Estimated by a model fitted to DFT

{"formula": "CaF2(110)/LiH(100)", "xc": "ML-r2SCAN+rVV10", "work of separation (WoS) [J m⁻²]": 0.7}